Estimated by a model fitted to DFT

estimated r2SCAN gives interstitial Sb diffusion in Si3N4 in P63/m (β-phase, charge 0) an activation energy for migration of 0.23 eV.
ML-predicted HSE06 gives the nearest-neighbour pair of the Mn_Ga substitutional defect and one Ge atom in place of a host Ga atom in wurtzite GaN in P63mc (remark: shallow levels aren't counted) a +2/+1 level below the conduction band minimum of 2.79 eV.